Surrogate-model predictions for possibly hypothetical materials.

ML-RPBE predicts that trigonal RbTiSe2 (10-14) (space group #164) has a ΔE_CO* (RPBE) of -0.46 eV.

ML-RPBE gives hexagonal Sc2NbN3 (10-10) (space group #194) a ΔE_CH3* (RPBE) of 0.17 eV.

ML-DFT (r2SCAN) predicts that the (111) surface of TiFeO6 (space group P4/mmm) has an energy of hydrogen adsorption with the regularized-restored SCAN (r²SCAN) functional of -1.69 eV.

ML-RPBE predicts that tetragonal ZrCuSi2 (112) (space group #129) has a ΔE_CH3* (RPBE) of 0.36 eV.

ML-DFT (r2SCAN) predicts that orthorhombic Li2Fe2Mo3O12 (001) (space group #60) has a r²SCAN adsorption energy of CH3 of 0.74 eV.

an ML model of the study of adsorption in HSE06+D4 (starting from r2SCAN+rVV10's structures) predicts that tetragonal ordered Ag3Ga0.5Al0.5 (001) (space group #123) has an energy of adsorption of oxygen from D4-corrected HSE06 of 0.44 eV.

ML-RPBE predicts that tetragonal BaCa2Y3Sb3 (001) (space group #139) has a ΔE_OH* (RPBE) of -1.66 eV.

an ML model of the study of adsorption in HSE06+D4 (starting from r2SCAN's structures) predicts that the (11-20) surface of Li3SnMoPt6Rh5 (space group R3) has a ΔE_ads(CO) at the HSE06-D4 level of -2.59 eV.

ML-DFT (r2SCAN) predicts that cubic MgPd2Ga (110) (space group #225) has an energy of hydrogen adsorption with the regularized-restored SCAN (r²SCAN) functional of -0.47 eV.

an ML model of the study of adsorption in HSE06 (starting from r2SCAN+rVV10's structures) predicts that M-fergusonite samarium tantalate (010) has a ΔE_ads(CO) at the HSE06 level of -0.26 eV.

an ML model of the study of adsorption in HSE06+D4 (starting from r2SCAN+rVV10's structures) gives orthorhombic HoPd2P (101) (space group #62) an energy of adsorption of oxygen from D4-corrected HSE06 of -1.10 eV.

ML-RPBE predicts that the (100) surface of Rh2GeS5 (space group C2) has an O adsorption energy (RPBE) of 1.50 eV.